A fitted model's guesses for real and hypothetical materials (not calculations)

compound	symmetry	functional	α_direct at λ = 589 nm [per μm]
CuGa2F7	P-1	ML-r2SCAN shifted to the HSE06 gap	0
NaRhP2O7	P21/c	ML-r2SCAN+rVV10 shifted to the HSE06 gap	0
BaZrSe2S	P4/mmm	ML-r2SCAN+rVV10 shifted to the HSE06 gap	20
NaYRuH6	F-43m	ML-r2SCAN shifted to the HSE06 gap	0
AsON	P1	ML-r2SCAN shifted to the HSE06 gap	0
Ca3Hf3H16C10Br20N4	P1	ML-r2SCAN+rVV10 shifted to the HSE06 gap	0
NaKIrF6	Pbcn	ML-r2SCAN shifted to the HSE06 gap	0
Sr3Bi2Al2O3	P-62c	ML-r2SCAN shifted to the HSE06 gap	2
Fr3Li5Y2Pb3F26	Fd-3m	ML-r2SCAN shifted to the HSE06 gap	0
ZnBaO(AsO4)	Pnma	ML-r2SCAN+U shifted to the HSE06 gap	0
CaMgSi	F-43m	ML-r2SCAN shifted to the HSE06 gap	16
Cu3(SeO3)2I2	C2/m	ML-r2SCAN+rVV10 shifted to the HSE06 gap	0
TiP2Se7	P-1	ML-r2SCAN shifted to the HSE06 gap	13
ULa2O6	C2/c	ML-r2SCAN+rVV10 shifted to the HSE06 gap	0
LaScTe2Mo3O16	C2/c	ML-r2SCAN shifted to the HSE06 gap	0
SrIr2O12	P-1	ML-r2SCAN+rVV10 shifted to the HSE06 gap	17